Formula & Symmetry & Functional & Remark & top zone-centre optical mode [cm^-1] \\
\hline
AgRuTeO6 & P-31c & ML-r2SCAN meta-GGA & without LO-TO splitting & 659 \\
monoclinic NbGaBa$_2$O$_6$ & No. 12 & ML-r2SCAN meta-GGA & without LO-TO splitting & 800 \\
monoclinic Pt$_2$PdF$_9$ & No. 5 & ML-r2SCAN meta-GGA & without LO-TO splitting & 586 \\
monoclinic PuSe$_3$ & No. 11 & ML-r²SCAN+rVV10 & without LO-TO splitting & 255 \\
triclinic LuNb$_4$O$_{12}$ & No. 1 & ML-r²SCAN+U & without LO-TO splitting & 933 \\
Sr6ScAl(BO3)6 & R-3 & ML-r2SCAN meta-GGA & without LO-TO splitting & 1339 \\
SnC2Se3S3 & R3 & ML-r²SCAN+rVV10 & without LO-TO splitting & 1149 \\
BaCa(HPO4)2 & P21/c & ML-r2SCAN meta-GGA & without LO-TO splitting & 2950 \\
monoclinic La$_6$SnGeAu$_2$S$_{14}$ & No. 7 & ML-r2SCAN meta-GGA & without LO-TO splitting & 408 \\
orthorhombic Sr$_5$Te$_2$W$_6$O$_{29}$ & No. 36 & ML-r²SCANh & without LO-TO splitting & 980 \\
cubic Cu$_2$Al$_2$O$_9$P$_2$ & No. 199 & ML-r2SCAN meta-GGA & without LO-TO splitting & 1187 \\
orthorhombic TiOI & No. 59 & ML-r²SCAN+U+rVV10 & without LO-TO splitting & 549 \\
KLiGeO3 & Pna21 & ML-r2SCAN meta-GGA & without LO-TO splitting & 864 \\
orthorhombic Ca$_5$Te$_4$Se & No. 71 & ML-r²SCAN+rVV10 & without LO-TO splitting & 217 \\
orthorhombic Co$_5$Mn$_2$ & No. 70 & ML-r2SCAN meta-GGA & without LO-TO splitting & 292 \\
orthorhombic TcCs$_2$I$_6$ & No. 38 & ML-r²SCAN+rVV10 & without LO-TO splitting & 196 \\
KNaSb2Se4 & P2/c & ML-r²SCAN+rVV10 & without LO-TO splitting & 217 \\
rhombohedral Tc$_2$SrBaH$_{18}$ & No. 161 & ML-r2SCAN meta-GGA & without LO-TO splitting & 2136 \\
SrLa4Se5 & I4/mmm & ML-r²SCAN+rVV10 & without LO-TO splitting & 189 \\
orthorhombic Cu$_2$AcAsSe$_4$ & No. 51 & ML-r2SCAN meta-GGA & without LO-TO splitting & 235 \\
orthorhombic CoMnNaCs$_2$Br$_6$F$_4$ & No. 19 & ML-r²SCAN+U & without LO-TO splitting & 520 \\
orthorhombic Rb$_2$TiO$_3$ (rubidium metatitanate) & No. 64 & ML-r²SCAN+U & without LO-TO splitting & 858 \\
trigonal OsC$_3$O$_3$Cl$_2$ & No. 144 & ML-r²SCANh & without LO-TO splitting & 1885 \\
rhombohedral Cs$_3$B$_{12}$H$_{12}$Br & No. 166 & ML-r2SCAN meta-GGA & without LO-TO splitting & 2638 \\
monoclinic BaLiB$_3$Se$_6$ & No. 9 & ML-r2SCAN meta-GGA & without LO-TO splitting & 829 \\
monoclinic SnSr$_2$O$_2$S$_2$ & No. 12 & ML-r2SCAN meta-GGA & without LO-TO splitting & 603 \\
rhombohedral MoSiP$_3$O$_{11}$ & No. 167 & ML-r²SCAN+U & without LO-TO splitting & 1321 \\
triclinic ScSr$_6$N$_5$ & No. 1 & ML-r2SCAN meta-GGA & without LO-TO splitting & 574 \\
monoclinic Ca$_2$BaB$_2$O$_6$ & No. 12 & ML-r2SCAN meta-GGA & without LO-TO splitting & 1257 \\
orthorhombic CaNa$_2$Cl$_4$ & No. 55 & ML-r2SCAN meta-GGA & without LO-TO splitting & 271 \\
Ba2GaGeP & P21/m & ML-r²SCAN+rVV10 & without LO-TO splitting & 357 \\
K2Ca2Si2O7 & P-4 & ML-HSE06 hybrid DFT & without LO-TO splitting & 1017 \\